Learned estimates of DFT results for real and hypothetical materials (not simulated directly).

When Ba₂N₂Ni [I4/mmm, tetragonal] (calculated at 300 K) is calculated with ML-r²SCAN, the κph with boundary scattering for 100 nm grains is 2.95 W/m-K.